Estimates, from a fitted model

// R-3m Bi0.98As0.02: ML-estimated stiffness coefficient C33 is 36.9 gigapascals